According to ML-DFT-r2SCAN, Zr2Ti3Al30Au5 in Cmmm has a plasma frequency of 3.22 eV.